These calculated values have been blurred a little, so none is exact.

System: the Sn-Al pair (Sn_C–Al_C) in cubic diamond (C); functional: approximate hybrid DFT (HSE06); binding energy (positive if they attract) (between neutral defects): 0.6 eV.
The predicted binding energy (positive if they attract) (between neutral defects) for the vacancy-Sr pair (V_O–Sr_La) in hexagonal La₂O₃, using approximate hybrid DFT (HSE06), is about 4.1 eV.
In the approximate hybrid DFT (HSE06) description of Be on C's site next to P on C's site in C (Fd-3m), the binding energy (positive if they attract) (between neutral defects) is about 5.4 eV.
For the vacancy-Ga pair (V_O–Ga_Zn) in monoclinic ZnGaInO₄ (P2/m, alloy in an ordered configuration), the binding energy (positive if they attract) (between neutral defects) at the approximate hybrid DFT (HSE06) level of theory is -0.11 eV.
With the approximate hybrid DFT (HSE06) functional, the binding energy (positive if they attract) (between neutral defects) for the C-Al pair (C_Si–Al_Si) in Si-I works out to about 0.74 eV.
System: the Sr-C pair (Sr_Hf–C_O) in monoclinic ordered Hf₀.₅Zr₀.₅O₂ (Pc, alloy in an ordered configuration); functional: approximate hybrid DFT (HSE06); binding energy (positive if they attract) (between neutral defects): about 5.2 eV.
Method: approximate hybrid DFT (HSE06); property: binding energy (positive if they attract) (between neutral defects); structure: the vacancy-N pair (V_O–N_O) in cuprite (Cu₂O); value: 0.19 eV.
[approximate hybrid DFT (HSE06)] The binding energy (positive if they attract) (between neutral defects) for the Sc-B pair (Sc_Si–B_Si) in 4H-SiC is about 1.22 eV.
Turning to Al on In's site next to Mo on In's site in bixbyite In2O3 (Ia-3), the approximate hybrid DFT (HSE06) binding energy (positive if they attract) (between neutral defects) amounts to about 0.15 eV.
